Estimates for ideal, clean interfaces

Task: estimate the ML-estimated r2SCAN+rVV10 result for a cubic Al(110)/rhombohedral RbHoSe2(10-11) stack (remark: this method failed a lab check: work of separation).
Answer: work of separation 0.58 J/m²

Q: What does ML-estimated r2SCAN+rVV10 give for a tetragonal Mn2Au(001)/rhombohedral Ba2PCl(10-14) stack (remark: this method failed a lab check: work of separation)?
A: The work of separation is 1.22 J/m².

Task: estimate the ML-estimated r2SCAN+rVV10 result for Pt(001) bonded to GaN(11−20) (remark: this method failed its lab check).
Answer: work of separation 2.56 J/m²

Task: estimate the ML-estimated r2SCAN+rVV10 result for a cubic LiZn(111)/tetragonal Sn(101) stack.
Answer: work of separation 1.36 J/m²

Task: estimate the ML-estimated r2SCAN+rVV10 result for an orthorhombic TaNi3(010)/hexagonal Hf(10-11) stack.
Answer: work of separation 5.36 J/m²

Task: estimate the ML-estimated r2SCAN+rVV10 result for an orthorhombic CdP2(010)/HfO2(100) (Pca2_1) stack.
Answer: work of separation 0.66 J/m²

Q: What does ML-estimated r2SCAN+rVV10 give for I4/mcm AgAuF4(100) on Pbcn CaNb2O6(100)?
A: The work of separation is 0.85 J/m².

Task: estimate the ML-estimated r2SCAN+rVV10 result for a cubic NiAl(110)/cubic PdSb2(110) stack.
Answer: work of separation 1.91 J/m²

Task: estimate the ML-estimated r2SCAN+rVV10 result for P6222 NbSi2(10-10) on F-43m BeS(100) (remark: this method failed a lab check: work of separation).
Answer: work of separation 1.75 J/m²

Q: What does ML-estimated r2SCAN+rVV10 give for I4/mcm Ta2Ni(110) on Pa-3 RuSe2(100) (remark: this method failed a lab check: work of separation)?
A: The work of separation is 3.45 J/m².

Task: estimate the ML-estimated r2SCAN+rVV10 result for a cubic Li(100)/cubic Fe(110) stack.
Answer: work of separation 2.5 J/m²

Q: What does ML-estimated r2SCAN+rVV10 give for Fm-3m Ag(111) on Fm-3m ScSe(100)?
A: The work of separation is 1.06 J/m².

Task: estimate the ML-estimated r2SCAN+rVV10 result for a hexagonal YB2(11-20)/cubic UO3(100) stack (remark: this method failed a lab check: work of separation).
Answer: work of separation 2.7 J/m²

Q: What does ML-estimated r2SCAN+rVV10 give for a cubic Nb(110)/hexagonal ZnO(11-20) stack (remark: this method failed a lab check: work of separation)?
A: The work of separation is 2.8 J/m².

Task: estimate the ML-estimated r2SCAN+rVV10 result for Fm-3m ThP(100) on P-4m2 InGaSb2(001) [zincblende (100)] (remark: this method failed a lab check: work of separation).
Answer: work of separation 1.13 J/m²

Task: estimate the ML-estimated r2SCAN+rVV10 result for Fm-3m SrSe(100) on F-43m GaSb(110).
Answer: work of separation 0.29 J/m²